{"compound": "monoclinic Cd2HgMoO6 (cadmium mercury molybdenum oxide)", "space_group": "P21/c", "method": "ML-r²SCAN+U", "largest phonon band gap [1/cm]": 53}
{"compound": "cubic Sr8Hf3Ge5O24", "space_group": "Pm-3m", "method": "ML-r²SCAN", "VB1–VB2 splitting [eV]": 0.000}
{"compound": "Sc2TaRh3Ge3", "space_group": "Amm2", "method": "ML-r²SCAN", "imaginary part of the dielectric constant due to interband transitions at 1 eV": 24.1}
{"compound": "orthorhombic Sr6As3O", "space_group": "Cmc21", "method": "ML-r²SCAN+rVV10", "mass density [g/cc]": 3.96}
{"compound": "hexagonal BaNa2SrO3 (barium sodium strontium oxide)", "space_group": "P63/mmc", "method": "ML-r²SCAN", "phonon zero-point energy E_ZP [meV atom⁻¹]": 40.2}
{"compound": "CaRhH3", "space_group": "Pm-3m", "method": "ML-r²SCAN", "imaginary part of the dielectric constant due to interband transitions at 1 eV": 6.0}
{"compound": "rhombohedral K8Br5F3", "space_group": "R-3m", "method": "ML-r²SCAN + spin-orbit coupling", "SOC-induced spin-splitting parameter α (conduction band) [eV Å]": 0.0000}
{"compound": "trigonal Sr9Ca3AlMo6N19", "space_group": "P-3m1", "method": "ML-r²SCAN", "energy distance from the lowest conduction band to the next [eV]": 0.13}
{"compound": "amorphous Mn0.33Fe0.3B0.24Nb0.13", "method": "ML-r²SCAN", "remark": "a learned potential made the glass", "average CN": 11.9}
{"compound": "orthorhombic Y-Co-Sn compound Y3Co6Sn5", "space_group": "Immm", "method": "ML-r²SCAN", "density of states at the Fermi level with spin-orbit coupling [per eV per atom]": 0.632}
{"compound": "triclinic Sn2BIr3", "space_group": "P-1", "method": "ML-PBEsol", "mass density [g/cc]": 14.0}
{"compound": "junction between In0.4375Ga0.5625As0.625P0.375 and Al0.75Ga0.25As0.75Sb0.25, strained to GaAs (001)", "method": "ML-HSE06 + spin-orbit coupling", "predicted band gap E_g of In0.4375Ga0.5625As0.625P0.375 [eV]": 1.20}